Estimated by a model fitted to DFT

film of ZrMo2(111) on Fe4N(111) / ML-predicted r2SCAN+rVV10 / work of separation 5.2 J/m²
film of Y5Si3(10-10) on YZn(110) / ML-predicted r2SCAN+rVV10 / work of separation 2.5 J/m²